# Properties predicted by machine learning for real and hypothetical materials

GdRhS3 (Cmcm)
functional: ML-r2SCAN
estimated least direct gap: 0.66 eV

Fe2La6Sn (C2/m)
functional: ML-r2SCAN
spin polarisation of current: 13 %

YPbO2 (Amm2)
functional: ML-r2SCAN
density: 7.56 g/cm³

Ca3N8Ta3Zr (R-3m)
functional: ML-r2SCAN
states at the Fermi level: 0.150 per eV per atom

InLa4O4Rh (Pbcm)
functional: ML-r²SCAN+rVV10
volume: 19.7 Å³ per atom

Y(TeO3)F (P21/c)
functional: ML-r2SCAN
gap slope with pressure: -47 meV/GPa

InPaN2Se (I4mm)
functional: ML-r²SCAN shifted to the HSE06 gap
refractive index at 589 nm (along c): 3.31

Al3Ba3Pt6Sr14 (P1)
functional: ML-r2SCAN
hydrostatic bulk modulus: 21 GPa

CaIrPN (P4/nmm)
functional: ML-r2SCAN
longitudinal sound speed: 6.07 km/s

O6TlV2 (P42nm)
functional: ML-r²SCAN+U
Curie Weiss temperature: -10 K

As6BiNa3Se12 (P-3)
functional: ML-r²SCAN and r²SCAN+rVV10
highest polar longitudinal frequency: 279 cm-1

Ag2Cu2O2(SO3) (P21/m)
functional: ML-r²SCAN+rVV10
largest atomic moment: 0.53 μB